These calculated values have been blurred a little, so none is exact

Within approximate DFT (r2SCAN), Sn_i diffusion in ordered crystalline IGZO (2+ charge state) (remark: r2SCAN's barrier changed by -0.48 eV from the smaller supercell to the larger, so it may not be converged in the cell's size; In r2SCAN a form with the displaced host atom further from the guest, or the host further rearranged, lies up to 0.3 eV below the lowest compact form) is found to have a migration barrier height along [0 1 0] of 1.49 eV.

B migration by the interstitial mechanism in GeO2 in P42/mnm (rutile, charge +3) was studied in approximate hybrid DFT (HSE06), where its migration barrier height along [0 0 1] equals 1.53 eV.

Va_N-mediated F_N diffusion in WC-type tantalum mononitride was studied in approximate DFT (r2SCAN), where its migration barrier within the (0 0 1) plane equals 4.08 eV.

Within approximate DFT (r2SCAN), P migration by the interstitial mechanism in ZnTe in F-43m (zinc-blende, charge +1) is found to have a 3D migration barrier of 0.63 eV.

Within approximate hybrid DFT (HSE06), In_i diffusion in rhombohedral yttrium oxyfluoride (3+ charge state) (remark: r2SCAN's barrier changed by +0.36 eV from the smaller supercell to the larger, so it may not be converged in the cell's size; In r2SCAN the search met a form with two or more host atoms on other elements' sites, 3.2 eV under the path's top; The lowest form's or the saddle's largest moves, in the smaller cell and then in HSE06, add up to over 0.8 Å, so HSE06's value is less sure) is found to have a migration barrier within the (0 0 1) plane of 3.23 eV.

O_i diffusion in zinc-blende ZnS (neutral charge state) was studied in approximate DFT (r2SCAN), where its 3D migration barrier equals 1.41 eV.

Sn_i diffusion in bulk 2H-molybdenum disulphide (2+ charge state) was studied in approximate hybrid DFT (HSE06) (remark: r2SCAN's barrier changed by -0.30 eV from the smaller supercell to the larger, so it may not be converged in the cell's size), where its migration barrier within the (0 0 1) plane equals 1.1 eV.

Li migration by the interstitial mechanism in Si2N2O in Cmc21 (orthorhombic, charge +1) was studied in approximate DFT (r2SCAN), where its migration barrier height along [0 0 1] equals 0.09 eV.

S migration by the interstitial mechanism in Si3N4 in P63/m (β-phase, charge -2) was studied in approximate DFT (r2SCAN), where its migration barrier height along [0 0 1] equals 0.37 eV.

Ta_i diffusion in tetragonal STO (5+ charge state) was studied in approximate DFT (r2SCAN), where its 3D migration barrier equals 3.63 eV.

Va_Co-mediated Nb_Co diffusion in hcp cobalt was studied in approximate DFT (r2SCAN), where its 3D migration barrier equals 1.2 eV.

Within approximate DFT (r2SCAN), Ga migration by the interstitial mechanism in AlN in P63mc (wurtzite, charge +1) is found to have a migration barrier within the (0 0 1) plane of 0.84 eV.